- Au(111)/single-layer TiS3: ML-r2SCAN+rVV10 work of separation without relaxation 0.64 J m-2
- monolayer BiOCl on Al(100): ML-r2SCAN+rVV10 work of separation without relaxation 0.23 J m-2
- IrO2(110)/single-layer MoTe2: ML-r2SCAN+rVV10 work of separation without relaxation 0.55 J m-2
- Ti3C2Cl2/single-layer WSi2N4: ML-r2SCAN+rVV10 work of separation without relaxation 0.30 J m-2
- graphite/single-layer TiS3: ML-r2SCAN+rVV10 work of separation without relaxation 0.33 J m-2
- Sb(01-12)/single-layer ZrSe3: ML-r2SCAN+rVV10 work of separation without relaxation 0.47 J m-2
- Al(111)/single-layer PdSe2: ML-r2SCAN+rVV10 work of separation without relaxation 2.28 J m-2
- In(101)/single-layer ZrSe2: ML-r2SCAN+rVV10 work of separation without relaxation 0.55 J m-2
- Cu3Au(111)/single-layer ZrNCl: ML-r2SCAN+rVV10 work of separation without relaxation 0.35 J m-2
- Au(111)/single-layer antimonene: ML-r2SCAN+rVV10 work of separation without relaxation 0.95 J m-2
- Pb(110)/single-layer GaS: ML-r2SCAN+rVV10 work of separation without relaxation 0.28 J m-2
- monolayer ZrS2 on ZrN(100): ML-r2SCAN+rVV10 work of separation without relaxation 1.95 J m-2
- monolayer phosphorene on TaN(100): ML-r2SCAN+rVV10 work of separation without relaxation 2.99 J m-2
- 1T-TaSe2/single-layer PtSe2: ML-r2SCAN+rVV10 work of separation without relaxation 0.29 J m-2
- monolayer ZrS2 on ZrSiSe: ML-r2SCAN+rVV10 work of separation without relaxation 0.26 J m-2
- Pd(111)/single-layer MoS2: ML-r2SCAN+rVV10 work of separation without relaxation 1.46 J m-2
- Cd(10-10)/single-layer PtTe2: ML-r2SCAN+rVV10 work of separation without relaxation 0.52 J m-2
- Cd(0001)/single-layer BiOCl: ML-r2SCAN+rVV10 work of separation without relaxation 0.31 J m-2
- monolayer WS2 on WSi2(110): ML-r2SCAN+rVV10 work of separation without relaxation 0.69 J m-2
- monolayer ZrSe2 on Nb2CS2: ML-r2SCAN+rVV10 work of separation without relaxation 0.27 J m-2
- monolayer BiOCl on AuAl2(111): ML-r2SCAN+rVV10 work of separation without relaxation 0.35 J m-2
- TiN(110)/single-layer ZrNCl: ML-r2SCAN+rVV10 work of separation without relaxation 1.18 J m-2
- monolayer MoSi2N4 on Al(110): ML-r2SCAN+rVV10 work of separation without relaxation 0.28 J m-2
- monolayer GaS on Pd(110): ML-r2SCAN+rVV10 work of separation without relaxation 1.31 J m-2